Estimates, from a fitted model

ML-estimated incompressibility [GPa]:
Hf3TaFe7.95Rh0.05 is 186
Mn₃Si₀.₆Ge₀.₄C₂ is 174
CuCo3 is 169
TmAl₁₀Fe₂ is 115
NaCsNiH₄ is 13.9
ZrInAgC is 117
CsIr₃ is 95
Ti₃Si₀.₄Ge₀.₆Sn₂ is 117
Ca₃.₉Mn₉Pb₀.₁O₁₇ is 132
Ru0.99Co0.01Ge is 181
Rb₄Mn₃Cl₁₀ is 23.7
Yb₆Ag₄Pb₆O₂₃ is 130
LiGaGe₂O₆ is 112
S0.9F0.1N is 10.3
Ta₀.₈₇W₀.₁₃ is 208
Na₂SbO₄ [P6̄2m, hexagonal] is 64